(Ag,W)O_x-inserted amorphous SiO2/HfO2 (inserted cations: 50% Ag, 50% W) by ML-r²SCAN (remark: a learned potential made the glass; this method failed a lab check; the HfO2 is largely crystalline) => shift in threshold voltage -0.68 V
interface of β-Ga0.75Al1.25O3 with β-Al1.5In0.25Ga0.25O3 grown on β-Al0.5Ga1.5O3(001) by an ML model of a dielectric-dependent hybrid + spin-orbit coupling (remark: this method failed a lab check) => barrier height for holes going from the first layer to the second layer 0.1 eV
amorphous Al78Fe14Nb8 oxide by ML-r2SCAN+rVV10 (remark: a learned potential made the glass) => density ρ 3.6 g/cc
K0.5Ag0.5TaO3/LaAl0.25Sc0.75O3 on PbZr0.75Sn0.25O3(001) by an ML model of a dielectric-dependent hybrid + spin-orbit coupling (remark: this method failed a lab check) => barrier height for electrons going from the first layer to the second layer 2.4 eV
CeMn3N2F11 in Cm by ML-r2SCAN+U+rVV10 (remark: without LO-TO splitting) => highest Γ-point phonon frequency 1573 1/cm
glassy Si23La9.2Y3.2O64.6 by ML-r²SCAN (remark: a learned potential made the glass) => form. energy -3.2 eV/atom
Ra5CaFe2O8F2 in Fmm2 by ML-r²SCAN => static dielectric constant ε_0 20
(111) PrAgTe2 surface in Pbcm by ML-r2SCAN+rVV10 => surface energy per unit area 0.6 J m-2
BeSiN2 (beryllium silicon nitride) in Pna2_1, vanadium-on-Be substitution by ML-HSE (remark: further charges may be stable) => (0/-) acceptor level above the valence band 5.3 eV
TlTe in Fm-3m, (110) surface by ML-r²SCAN => E_vac − E_F 4.7 eV
YHo2ScS6 in P2_1/m by ML-r²SCAN => static dielectric constant ε_0 18
Sr20Ag17Au16 in Cm by ML-r2SCAN+rVV10 => B_0 46 GPa
a-NiFeZrP (atomic ratio Ni:Fe:Zr:P = 38:34:19:9) by ML-r²SCAN (remark: a learned potential made the glass) => density ρ 7.6 g/cc
bilayer CrAgP2S6 by ML-r2SCAN+rVV10 (remark: this method failed a lab check) => ideal work of separation 0.25 J m-2
Sr12GdAl2Zn3 in Cmc2_1 by ML-r²SCAN => B_0 18 GPa
KRb2Sc3C6O18 in P1 by ML-r²SCAN => modulus of elasticity in shear 20 GPa